# Properties predicted by machine learning for real and hypothetical materials (not first-principles results)

LiBeP (P4/nmm) was studied in ML-r2SCAN, where its Debye temperature ΘD based on the mean phonon frequency ⟨ω⟩ equals 646 K.
Within ML-r2SCAN, orthorhombic TiTb2O5 is found to have a Debye temperature ΘD based on the mean phonon frequency ⟨ω⟩ of 668 K.
Cs2S (cesium sulfide) (Fm-3m) was studied in ML-r2SCAN+rVV10, where its Debye temperature ΘD based on the mean phonon frequency ⟨ω⟩ equals 163 K.
Within ML-r2SCAN, TbGaGe2O7 (P21/c) is found to have a Debye temperature ΘD based on the mean phonon frequency ⟨ω⟩ of 756 K.
Within ML-r2SCAN, K6Ag6BrF23 (Fmm2) is found to have a Debye temperature ΘD based on the mean phonon frequency ⟨ω⟩ of 434 K.
Sr4ZnBiAs3 (strontium zinc bismuth arsenide) (P1) was studied in ML-r2SCAN+rVV10, where its Debye temperature ΘD based on the mean phonon frequency ⟨ω⟩ equals 220 K.
Ti3NbC4 (titanium niobium carbide) (Pm-3m) was studied in ML-r2SCAN, where its Debye temperature ΘD based on the mean phonon frequency ⟨ω⟩ equals 829 K.
Within ML-r2SCAN+rVV10, SrBiO4B (C2/m) is found to have a Debye temperature ΘD based on the mean phonon frequency ⟨ω⟩ of 790 K.
Within ML-r2SCAN, CrAs4 (chromium arsenide) (C2/c) is found to have a Debye temperature ΘD based on the mean phonon frequency ⟨ω⟩ of 342 K.
Within ML-r2SCAN+rVV10, Ga2SeO2 (R-3) is found to have a Debye temperature ΘD based on the mean phonon frequency ⟨ω⟩ of 567 K.
(N2H5)(BF4) (Pm) was studied in ML-r2SCAN+rVV10, where its Debye temperature ΘD based on the mean phonon frequency ⟨ω⟩ equals 2048 K.
Within ML-r2SCAN, RbRh2F6 (rubidium rhodium fluoride) (Fd-3m) is found to have a Debye temperature ΘD based on the mean phonon frequency ⟨ω⟩ of 504 K.